Surrogate-model predictions for real and hypothetical materials (not first-principles results)

Calculations on Au2 Ru1 (#129) with ML-r²SCAN yield a real permittivity ε′ at 633 nm of -16.8.
Calculations on Al2 Pd6 Sb1 (#189) with ML-r²SCAN yield an average speed of sound of 2.16 km s⁻¹.
Calculations on Al6 Ga4 Ge3 S6 Te3 (#122) (temperature: 300 K) with ML-r2SCAN+rVV10 yield a CV per unit volume of 1.54 MJ/(m³ K).
With ML-r²SCAN, we obtain for CaZr4Cu2 (Cmmm) a reflectivity at 633 nm of 59.4 %.
Calculations on Cd2 H2 O5 (#12) with ML-r2SCAN+U+rVV10 yield a K of 57 GPa.
With ML-r2SCAN+U shifted to the HSE06 gap, we obtain for F6 Li3 Ti1 (#5) an estimated absorption threshold measured from the band-gap energy of 1.789 eV.
With ML-r2SCAN with HSE06 band edges, we obtain for In on Cd's site in Cu2CdGeSe2S2 (C2) (in the growth that favours it most) (remark: further charges may be stable) an energy of formation for net charge +1 with the electron chemical potential at the VBM of -0.28 eV.
With ML-r2SCAN+rVV10 and r2SCAN, we obtain for Be1 Se1 (#160) a 13 component of the elastic stiffness tensor in Voigt notation of 33 GPa.
With ML-r2SCAN+SOC, we obtain for Cu2 Sr1 Te2 (#99) a conduction band spin splitting parameter αc of 0.1362 eV Å.
With ML-PBEsol+U, on the structure from r2SCAN, of the electrons alone, at long wavelengths, we obtain for In4 O11 Sc4 (#55) a birefringence of 0.079.
Calculations on Au9 Cs2 Pb1 Sc6 Se15 (#63) with ML-r2SCAN+rVV10 yield a dE_g/dP of -42 meV/GPa.
Calculations on Ba1 Te4 Y2 (#62) with ML-r2SCAN+rVV10 yield a vibrational Helmholtz free energy at 200 K of -18.6 meV atom⁻¹.
Calculations on Ca3 Ga3 Zn2 (#63) with ML-r²SCAN yield a reflectivity at 450 nm of 53.8 %.
With ML-r²SCAN, we obtain for Ca1 Co2 Gd1 O8 Ru1 Sr1 (#127) (temperature: 300 K) a specific-heat-weighted anharmonic phonon linewidth in percent of frequency of 3.99.
With ML-r2SCAN+SOC, we obtain for ordered Hg0.25Cd0.75Se (#215) a conduction band spin splitting parameter αc of 0.1276 eV Å.
Calculations on Ce1 Np2 Rb3 Se6 (#12) with ML-r2SCAN+rVV10 shifted to the HSE06 gap yield a direct optical absorption coefficient α at λ = 589 nm of 0.9 per μm.